Estimates, from a fitted model

For each compound: ML-estimated formation enthalpy [eV/atom]; ML-estimated bulk modulus K [GPa]
ORuS (I4̄2d): -1.0 220
intermetallic SrSn₂: -0.53 37
BClO: -1.9 10
scandium(II) chloride: -2.2 25
As₄CF₆NaO₅: -1.9 16
Al₄GeNiP₁₀Sr₆: -1.0 63
zirconium(II) fluoride: -3.3 80
silver oxide (AgO₂): 0.08 79